Estimated by a model fitted to DFT

ML-predicted r2SCAN+rVV10 run on P-6m2 MoP(10-11)/I4mm Pb2ZrTiO6(110) [perovskite (100)] (remark: this method failed a lab check: work of separation) finished: separation work = 1.83 J m-2
ML-predicted r2SCAN+rVV10 run on Pm-3n Nb3Ge(100) on P63/mmc Cd(0001) finished: separation work = 2.15 J m-2